Estimated by a model fitted to DFT

monoclinic hafnium oxide, vanadium at an interstitial site paired with interstitial O by surrogate HSE → complex binding energy ((O_i-vanadium_i)^3+ formed from O_i^0 + vanadium_i^3+, energy cost of separating the pair) 0.33 eV
θ-alumina [C2/m], Te_O-Hf_Al associate by ML-predicted HSE → complex binding energy ((Hf_Al-Te_O)^2+ formed from Hf_Al^+ + Te_O^+, energy cost of separating the pair) -0.23 eV